Estimates from a network trained on simulations for materials that may not exist.

Task: estimate the ML-r2SCAN+rVV10 result for CrBr₃ (2L) (remark: this method failed a lab check).
Answer: work of separation W_sep 0.202 J/m2